Estimates from a network trained on simulations for materials that may not exist

* Lu2Cr3O12 (space group P2_1/c): ML-r2SCAN+U shifted to the HSE06 gap birefringence at 589 nm 0.037
* BaMgTe2 (space group Pnma): ML-r2SCAN+rVV10 highest phonon frequency 294 cm-1
* In2SiSe (space group I-42d): ML-r²SCAN largest longitudinal g 25 mV m/N
* CdGa4As4S (space group R3m): ML-r2SCAN+rVV10 electron mass (in the ab plane) 0.062 m_e
* Mg8In3Ga6Pd4W9 (space group R3m): ML-r²SCAN states at the Fermi level 0.323 per eV per atom
* (C12H14N2)Cl2 (space group P-1): ML-r2SCAN+rVV10 predicted least direct gap 3.05 eV
* Mg2HgO3 (space group C2/m): ML-r2SCAN+rVV10 Poisson ratio 0.324
* tetragonal CdZnTe2(100) [zincblende (110)] covered by cubic Ar(100): ML-r2SCAN+rVV10 shortest distance across 3.77 Å
* Ca8Mg6TlAg5Ge3 (space group P2/m): ML-r²SCAN daylight through a 10 nm film 30.8 %
* Ba2Zn4Ge3Bi (space group P4mm): ML-r²SCAN density 6.86 g/cm³
* CsBi(SO4)2 (space group R32): ML-r2SCAN shifted to the HSE06 gap predicted onset above band gap 0.066 eV
* W2Mo2CH2 (space group Pbam): ML-r²SCAN interband ε2 (0.5 eV) 48
* TiCuSnGeO7 (space group P1): ML-r²SCAN predicted least direct gap slope with log volume 1.89 eV
* GaPO4 (space group P3_121), N on the O site, under the most favorable growth conditions for the defect: ML-r2SCAN with HSE06 band edges (remark: further charges may be stable) formation energy with Fermi level at valence band top (charge 0) 2.57 eV
* Ba3MgF8 (space group I4/mmm): ML-r²SCAN electronic polarisability 14.5 Å³ per formula unit
* In2Bi3F15 (space group R3c), temperature: 300 K: ML-r²SCAN tunnelling percent of conductivity 47.4
* Sc2PaTaAl2Ga2 (space group P-6): ML-r²SCAN interband ε2 (1.5 eV) 28.7
* Ga3W2Pd (space group P4/mmm): ML-r²SCAN highest plasma frequency 5.30 eV
* Mo2Cu (space group I4/mcm): ML-r²SCAN volume 14.1 Å³ per atom
* NbSbO4 (space group I4_1/a): ML-r2SCAN shifted to the HSE06 gap refractive index at 589 nm (along c) 2.48
* Mg2Ra2F11 (space group P3_2): ML-r2SCAN+U density 5.18 g/cm³
* Ta3V8Si (space group R3m): ML-r²SCAN interband ε2 (1 eV) 48.7
* HoCoFeO4 (space group Imma): ML-r2SCAN+U hydrostatic bulk modulus 157 GPa
* KNaSnCl6 (space group P312): ML-r2SCAN+rVV10 shifted to the HSE06 gap refractive index at 589 nm (along c) 1.67